ML-r2SCAN+rVV10 with HSE06 band edges gives the SiC(110) (F-43m)/CdSnAs2(110) (I-42d) heterojunction a band offset VBM(SiC) − VBM(CdSnAs2) of -1.10 eV.

ML-r2SCAN+rVV10 with HSE06 band edges predicts that the AgScO2(0001) (R-3m)/InGaSb2(100) (P-4m2) [zincblende (110)] heterojunction has a band offset VBM(AgScO2) − VBM(InGaSb2) of -1.33 eV.